All values below are estimates from a machine-learned model of what the named method would give, not calculations or measurements. Some random noise has been added.

The predicted work of separation (relaxed, with the impurity staying on whichever surface gives the lower energy) for Ni (111) on ZrSiO<sub>4</sub> (101) (zircon type) with F at a dose of 3.4e14 cm^-2 between them (remark: this method failed a lab check: a work of adhesion's change between two substrates), using ML-predicted r2SCAN+rVV10, is 1.1 J/m^2.
Within the ML-predicted DFT-HSE06 approximation, the complex binding energy for neutral pair from neutral constituents (energy released on pairing) for the complex formed by substitutional Bi and substitutional Te in diamond-cubic germanium takes the value about 0.58 eV.
According to ML-predicted DFT-r2SCAN, the segregation energy (minimum dopant energy over interface sites minus its energy within the semiconductor) for interstitial Mn placed at the Y<sub>2</sub>Au-on-Si (110) interface (remark: an idealized interface) equals -1.9 eV.
Q: What is the ML-predicted DFT-r2SCAN interfacial dopant segregation energy for one Pd atom in an interstitial position placed at the Y (hcp)-on-SiGe (100) interface (remark: an idealized interface)? A: -2.53 eV.
In ML-predicted DFT-r2SCAN, the solute segregation energy (energy with the dopant at its preferred interface site less that with it in the semiconductor) associated with the Fe_i defect located at the SiGe (110)/TaB<sub>2</sub> boundary (remark: an idealized interface) is -2.1 eV.
Going by ML-predicted r2SCAN+rVV10, the relaxed separation work (lower of the values for leaving the impurity on the film or on the substrate) for the W (110)/Si-terminated Ti<sub>3</sub>SiC<sub>2</sub> (0001) (312 MAX type) stack with 9.9e14 S atoms per square centimetre between the layers (remark: this method has passed no lab check, and failed one on pairs that react) should be 0.5 J/m^2.
The ML-predicted DFT-r2SCAN functional places the relaxed separation work (lower of the values for leaving the impurity on the film or on the substrate) for Y<sub>2</sub>SiO<sub>5</sub> (-111) (X2 oxyorthosilicate type) covered first with C at a dose of 4.0e14 cm^-2 and then with Au (111) (remark: not checked against measurements) at 0.11 J/m^2.
For boron on the germanium site paired with a zinc interstitial (B_Ge–Zn_i) in zinc-blende GeSi (an ordered alloy), the ML-predicted DFT-HSE06 E_b for neutral pair from neutral constituents (energy released on pairing) is about 1.0 eV.
Estimated pairing energy (neutral defects, energy cost of separating the pair) for interstitial C next to interstitial Nb in zinc-blende SiGe (F-43m, an ordered alloy) (ML-predicted DFT-HSE06): 1.7 eV.
The relaxed work of separation (impurity left on the energetically preferred surface) obtained with ML-predicted r2SCAN+rVV10 for a film of Cu (001) on Sr-terminated SrMoO<sub>3</sub> (001) (cubic perovskite type) with Cl at a dose of 8.9e14 cm^-2 at the interface (remark: this method has passed no lab check, and failed one on pairs that react) is 0.7 J/m^2.
Note that the ML-predicted DFT-r2SCAN interfacial work of separation for NiAl (110) in contact with Ti<sub>2</sub>N (110) (anti-rutile type) across an interface containing N at a dose of 1.3e15 cm^-2 (remark: not checked against measurements) is 1.6 J/m^2.
